## Sn2InBi3Se8 (space group No. 12)
ML-r2SCAN and r2SCAN+rVV10 results
electronic permittivity: 15